Approximate values from a learned model for real and hypothetical materials (not simulated directly):

At the ML-r²SCAN+rVV10 level, amorphous AlBO$_{x}$N$_{y}$ (Al:B = 95:5, O:N = 73:27) (remark: a learned potential made the glass) shows a dens. of 3.1 g/cm3.
According to ML-r²SCAN+rVV10, amorphous In66Cr22Ge12 oxide (remark: a learned potential made the glass) has a dens. of 6.1 g/cm3.
At the ML-r²SCAN+rVV10 level, amorphous Ge$_{32}$S$_{15}$Se$_{53}$ (remark: a learned potential made the glass) shows a dens. of 3.8 g/cm3.
According to ML-r²SCAN+rVV10, amorphous Al$_{0.64}$Si$_{0.26}$K$_{0.1}$O$_{1.53}$ (remark: a learned potential made the glass) has a dens. of 2.7 g/cm3.
At the ML-r²SCAN+rVV10 level, amorphous Zn$_{0.59}$Si$_{0.41}$O$_{1.41}$ (remark: a learned potential made the glass) shows a dens. of 3.9 g/cm3.
At the ML-r²SCAN+rVV10 level, amorphous In67Al25Zn8 oxide (remark: a learned potential made the glass) shows a dens. of 6.0 g/cm3.
At the ML-r²SCAN+rVV10 level, amorphous Si$_{0.62}$P$_{0.2}$Na$_{0.12}$Ba$_{0.06}$O$_{1.86}$ (remark: a learned potential made the glass) shows a dens. of 2.5 g/cm3.
According to ML-r²SCAN+rVV10, amorphous Sb35Ta17Se48 (remark: a learned potential made the glass) has a dens. of 6.3 g/cm3.
According to ML-r²SCAN+rVV10, amorphous Sb$_{27}$Se$_{41}$Te$_{32}$ (remark: a learned potential made the glass) has a dens. of 5.4 g/cm3.
According to ML-r²SCAN+rVV10, amorphous La$_{0.42}$P$_{0.34}$B$_{0.24}$O$_{1.84}$ (remark: a learned potential made the glass) has a dens. of 4.4 g/cm3.
At the ML-r2SCAN meta-GGA level, Co$_{53}$Fe$_{13}$Mo$_{12}$Zr$_{22}$ glass (remark: a learned potential made the glass) shows a dens. of 8.3 g/cm3.
According to ML-r²SCAN+rVV10, amorphous Hf$_{0.94}$La$_{0.06}$O$_{1.97}$ (remark: a learned potential made the glass) has a dens. of 9.3 g/cm3.
According to ML-r²SCAN+rVV10, amorphous Sn$_{0.82}$Ge$_{0.13}$Ga$_{0.05}$O$_{1.975}$ (remark: a learned potential made the glass) has a dens. of 6.3 g/cm3.
At the ML-r²SCAN+rVV10 level, amorphous Sn oxynitride with 79% N (remark: a learned potential made the glass) shows a dens. of 6.5 g/cm3.
According to ML-r²SCAN+rVV10, amorphous W$_{0.56}$Lu$_{0.44}$O$_{2.34}$ (remark: a learned potential made the glass) has a dens. of 7.0 g/cm3.
At the ML-r²SCAN+rVV10 level, amorphous HfSiMgO$_{x}$N$_{y}$ (Hf:Si:Mg = 51:26:23, O:N = 72:28) (remark: a learned potential made the glass) shows a dens. of 6.8 g/cm3.
According to ML-r2SCAN meta-GGA, B$_{10}$Nb$_{8}$Ta$_{7}$Zr$_{75}$ glass (remark: a learned potential made the glass) has a dens. of 7.1 g/cm3.
According to ML-r²SCAN+rVV10, amorphous Zn$_{0.47}$Si$_{0.25}$Ge$_{0.2}$In$_{0.08}$O$_{1.49}$ (remark: a learned potential made the glass) has a dens. of 4.5 g/cm3.
At the ML-r²SCAN+rVV10 level, amorphous As80B11K9 oxynitride with 20% N (remark: a learned potential made the glass) shows a dens. of 4.0 g/cm3.
According to ML-r²SCAN+rVV10, amorphous Si$_{0.59}$La$_{0.41}$O$_{1.795}$ (remark: a learned potential made the glass) has a dens. of 4.3 g/cm3.
At the ML-r²SCAN+rVV10 level, amorphous Ti$_{0.32}$Bi$_{0.31}$Na$_{0.19}$Te$_{0.18}$O$_{1.56}$ (remark: a learned potential made the glass) shows a dens. of 5.9 g/cm3.
According to ML-r²SCAN+rVV10, amorphous Ag$_{48}$S$_{52}$ (remark: a learned potential made the glass) has a dens. of 5.8 g/cm3.
According to ML-r²SCAN+rVV10, amorphous As$_{9}$Sb$_{6}$Se$_{85}$ (remark: a learned potential made the glass) has a dens. of 4.4 g/cm3.
At the ML-r2SCAN meta-GGA level, amorphous Fe68P16Ba9W7 (remark: a learned potential made the glass) shows a dens. of 7.3 g/cm3.
According to ML-r²SCAN+rVV10, amorphous Ge$_{54}$Se$_{22}$Te$_{24}$ (remark: a learned potential made the glass) has a dens. of 5.2 g/cm3.
At the ML-r²SCAN+rVV10 level, amorphous SiTaMgLaO$_{x}$N$_{y}$ (Si:Ta:Mg:La = 64:18:10:8, O:N = 72:28) (remark: a learned potential made the glass) shows a dens. of 4.3 g/cm3.
At the ML-r²SCAN+rVV10 level, amorphous Si67Ge22Al11 oxide (remark: a learned potential made the glass) shows a dens. of 2.6 g/cm3.
At the ML-r2SCAN meta-GGA level, amorphous Cu63B16Nb21 (remark: a learned potential made the glass) shows a dens. of 8.3 g/cm3.
According to ML-r²SCAN+rVV10, amorphous Ge$_{25}$P$_{17}$Si$_{4}$Te$_{54}$ (remark: a learned potential made the glass) has a dens. of 5.0 g/cm3.
According to ML-r²SCAN+rVV10, amorphous Si30Hf29Zr24Ti17 oxide (remark: a learned potential made the glass) has a dens. of 5.3 g/cm3.
According to ML-r2SCAN meta-GGA, B$_{15}$Co$_{26}$Ni$_{59}$ glass (remark: a learned potential made the glass) has a dens. of 8.6 g/cm3.
At the ML-r2SCAN meta-GGA level, amorphous Fe69B12P19 (remark: a learned potential made the glass) shows a dens. of 6.9 g/cm3.